Predictions of a model fitted to DFT.

HgGaCl4 [No. 2] by ML-r2SCAN+rVV10 → mh* 5 m₀